compound & symmetry & system & functional & remark & (+/0) CTL above the VBM [eV] \\
\hline
lapieite (CuNiSbS3) & - & manganese atom occupying a nickel lattice site (MnNi) & ML-hybrid DFT (HSE06) & further charges may be stable & 0.7 \\
tetragonal strontium selenate & P4/nbm, tetragonal & oxygen interstitial (O(i)) & ML-hybrid DFT (HSE06) & further charges may be stable & 1.7 \\
Ba2TiSi2O8 & P4bm & Sc on Si's site & ML-r2SCAN with HSE06 band edges & further charges may be stable & 1.0 \\
Mg3P2 & Ia-3 & interstitial H & ML-hybrid DFT (HSE06) & further charges may be stable & 1.5 \\